| Compound | Symmetry | Theory | Result |
|---|---|---|---|
| Sr₃Mg₂Cd₄Te₆O₂₁ | P2₁/c, monoclinic | ML-DFT (r2SCAN) | high-frequency dielectric constant ε_∞ (r2SCAN) 3.88 |
| Te₃Mo₃O₁₀ | Cmc2₁, orthorhombic | ML-r2SCANh | ε_inf 5.94 |
| Y₂GaSbO₇ | Imma, orthorhombic | ML-DFT (r2SCAN) | ε_inf 3.99 |
| Pr₂TeAs₂S₁₃ | Ima2, orthorhombic | ML-r2SCAN and HSE06 | ε_inf 5.50 |
| CrFe₄AgSe₅S₂ | P2₁/m, monoclinic | ML-hybrid DFT (HSE06) | ε_inf 9.2 |
| Bi₂O₂Te (bismuth oxytelluride) | I4/mmm, tetragonal | ML-DFT (r2SCAN) | high-frequency dielectric constant ε_∞ (r2SCAN) 14.1 |
| SMoO4 | I41/a | ML-r2SCAN+U and HSE06 | ε_inf 4.77 |
| La₂LuSbO₇ | Imma, orthorhombic | ML-DFT (r2SCAN) | ε_inf 4.13 |
| TlPaCl₆ | R-3, rhombohedral | ML-DFT (r2SCAN) | high-frequency dielectric constant ε_∞ (r2SCAN) 3.40 |
| SrBaSeS | R3m, rhombohedral | ML-hybrid DFT (HSE06) | ε_inf 4.49 |
| CaCuO₂ | Cmmm, orthorhombic | ML-hybrid DFT (HSE06) | ε_inf 4.59 |
| FeSb₂F₁₂ | P-1, triclinic | ML-r2SCAN+U and HSE06 | ε_inf 2.13 |